Machine-learning estimates, not calculations

Within ML-estimated HSE06, a W-for-Ti substitution adjacent to a Nb-for-Ti substitution in anatase TiO<sub>2</sub> (remark: shallow levels aren't counted) is found to have a (2+/+) defect level above the top of the valence band of 3.48 eV.
C on Si's site next to interstitial Si in zinc-blende SiGe (F-43m) (an ordered alloy) was studied in ML-predicted HSE06, where its binding energy of the complex for Fermi level at the valence band maximum (isolated defects minus complex) equals 1 eV.